Estimated by a model fitted to DFT

ordered Hf0.5Zr0.5O2 (Pc), (C(O)–Mn(Zr)) defect complex, ordered arrangement of the alloy atoms by ML-predicted HSE (remark: shallow levels aren't counted) → transition level ε(4-/5-) measured down from the CBM 0.62 eV
corundum (aluminum oxide), (V(Al)–Mn(i)) defect complex by ML-estimated HSE (remark: shallow levels aren't counted) → transition level ε(3+/2+) measured down from the CBM 7.16 eV